Formula; Space group; Functional; Free-carrier plasma frequency [eV]
K2PdMnS4; Fddd; ML-r²SCAN+rVV10; 1.52